Within ML-r2SCAN+rVV10, LaYAl2P2N2 (space group C2) is found to have a predicted band-gap energy of 1.13 eV.